Surrogate-model predictions

Within surrogate r2SCAN+rVV10, cubic TbHg(110) with a cubic Sc3InN(110) overlayer is found to have a work of separation of 2.15 J m⁻². Ni(111) on TiSi(210) (FeB structure) was studied in surrogate r2SCAN+rVV10 (remark: this method has passed no lab check, and failed one on pairs that react), where its work of separation equals 4.01 J m⁻². hexagonal Al5C3N(0001) with a zinc-blende ZnTe(111)A overlayer was studied in surrogate r2SCAN+rVV10, where its work of separation equals 0.41 J m⁻². Within surrogate r2SCAN+rVV10, cubic FeCo(110) with an α-Pt2Si(112) overlayer is found to have a work of separation of 4.11 J m⁻². orthorhombic ScAlO3(110) with a hexagonal BaAg5(0001) overlayer was studied in surrogate r2SCAN+rVV10 (remark: this method failed a lab check: work of separation), where its work of separation equals 1.13 J m⁻². Within surrogate r2SCAN+rVV10, TiN(001) on S-ended Ti2SC(0001) (211 MAX structure) (remark: this method has passed no lab check, and failed one on pairs that react) is found to have a work of separation of 1.58 J m⁻². Within surrogate r2SCAN+rVV10, hexagonal NbN(10-10) with a trigonal Ti2O(10-10) overlayer is found to have a work of separation of 4.48 J m⁻². cubic ScSb(100) with a CsCl-type TbZn(111) overlayer was studied in surrogate r2SCAN+rVV10, where its work of separation equals 1.77 J m⁻². Within surrogate r2SCAN+rVV10, P63/mmc Be(0001) on R-3m MgAl2Se4(0001) (remark: this method failed a lab check: work of separation) is found to have a work of separation of 0.24 J m⁻². Pm-3m AuZn(100) on Pbca HfO2(001) was studied in surrogate r2SCAN+rVV10 (remark: this method failed a lab check: work of separation), where its work of separation equals 1.31 J m⁻². rhombohedral NaLuS2(0001) with a cubic NiAl(111) overlayer was studied in surrogate r2SCAN+rVV10 (remark: this method failed a lab check: work of separation), where its work of separation equals 1.17 J m⁻². cubic CoGa(110) with an orthorhombic SrRuO3(100) overlayer was studied in surrogate r2SCAN+rVV10, where its work of separation equals 1.87 J m⁻². tetragonal CuAl2(211) with a trigonal PtSe2(0001) overlayer was studied in surrogate r2SCAN+rVV10, where its work of separation equals 0.88 J m⁻². hexagonal CrSb(0001) with a cubic Cu3Au(111) overlayer was studied in surrogate r2SCAN+rVV10, where its work of separation equals 2.31 J m⁻². cubic Cs2GeF6(111) with a monoclinic V2O5(001) overlayer was studied in surrogate r2SCAN+rVV10, where its work of separation equals 0.14 J m⁻². Within surrogate r2SCAN+rVV10, cubic SrHg(111) with a fcc Ag(110) overlayer is found to have a work of separation of 1.6 J m⁻². Within surrogate r2SCAN+rVV10, orthorhombic GeS(100) with a monoclinic Al2O3(100) overlayer is found to have a work of separation of 0.4 J m⁻². Within surrogate r2SCAN+rVV10, rock-salt LiI(110) with a tetragonal Mo5Ge3(110) overlayer (remark: this method failed a lab check: work of separation) is found to have a work of separation of 0.7 J m⁻². Within surrogate r2SCAN+rVV10, cubic Si(111) with a cubic LaSn3(111) overlayer (remark: this method failed a lab check: work of separation) is found to have a work of separation of 2.22 J m⁻². Within surrogate r2SCAN+rVV10, tetragonal NbAs(101) with a cubic NdB6(111) overlayer is found to have a work of separation of 1.79 J m⁻². Within surrogate r2SCAN+rVV10, Im-3m Ta(110) on P63/mmc Ru(0001) is found to have a work of separation of 5.72 J m⁻². monoclinic Ta2O5(110) with a L12 VIr3(111) overlayer was studied in surrogate r2SCAN+rVV10 (remark: this method failed a lab check: work of separation), where its work of separation equals 1.51 J m⁻². tetragonal NbPd3(101) with a TaN(10-10) (P-6m2) overlayer was studied in surrogate r2SCAN+rVV10, where its work of separation equals 3.35 J m⁻². Within surrogate r2SCAN+rVV10, α-V2C(010) with a marcasite-type CuSe2(001) overlayer is found to have a work of separation of 3.02 J m⁻².